Approximate values: calculated results with some random noise added.

The value we adopt for the approximate r2SCAN migration barrier (along [1 -1 0]) of Co_{i} migration in rutile GeO2 (charge state +3) (remark: At the highest saddle the closed shell isn't the lowest electronic state; If the spin changes on the way, to 4 unpaired electrons, the barrier in r2SCAN in the smaller cell could be as low as 1.75 eV; If the spin changes on the way, to 2 unpaired electrons, the barrier in r2SCAN could be as low as 1.59 eV; If the spin changes on the way, to 2 unpaired electrons, the barrier in HSE06 could be as low as 1.46 eV) is about 3.14 eV.
In the case of scandium substituted for aluminum or gallium at the interface between Al0.25Ga0.75N and the GaN(0001) substrate (0.95×10¹⁴/cm²), the segregation energy (from the interior of GaN) from approximate r2SCAN is about -0.05 eV.
Modelling Br_i at the Si0.5Ge0.5/Si(111) heterointerface (1.95×10¹⁴/cm²) (remark: another sort of site lies lower; the alloy is an ordered stand-in) with approximate r2SCAN, one finds that the segregation energy (from the interior of Si0.5Ge0.5) is about 0.0 eV.
Next is Na_{Sn}–K_{Sn} in α-SnO, where approximate r2SCAN puts the lowest energy found relative to the nearest pair (charge -2, 4.94 Å apart) at about 0.0 eV.
Applied to v_{Ge}–F_{O} in tetragonal GeO2 (remark: F_O–v_Ge(+2) can rearrange into a lower defect; the host may rearrange around F_O–v_Ge(+2); a lower state of F_O–v_Ge(+2) may be missing; F_O–v_Ge(+1) can rearrange into a lower defect; the host may rearrange around F_O–v_Ge(+1); F_O–v_Ge can rearrange into a lower defect), approximate r2SCAN gives the transition level above valence band (+2/+1) as -0.4 eV.
Based on approximate r2SCAN (VASP, relaxed), the segregation energy from the bulk for the sulfur dopant occupying germanium site 3 in atomic plane 1, surrounded by 1 Ti, 2 Ge and 1 Si atoms, in sample 2 of the interface between Si0.5Ge0.5 and amorphous Ti0.33(Si,Ge)0.67 is estimated at about -1.5 eV.
In the case of B_{Mg}–Al_{Mg} in periclase (MgO) (remark: Al_Mg–B_Mg(-3) can rearrange into a lower defect; Al_Mg–B_Mg(-3) has rearranged away from the named sites; the host may rearrange around Al_Mg–B_Mg(-3); some electrons of Al_Mg–B_Mg(-3) may be the host's own; Al_Mg–B_Mg can rearrange into a lower defect), the metastable transition level above valence band (-2/-3) from approximate PBE0 is 6.71 eV.
The table lists the approximate HSE06 metastable transition level below conduction band (+4/+3) for F_{O}–C_{O} in baddeleyite (ZrO2) as about 2.93 eV.
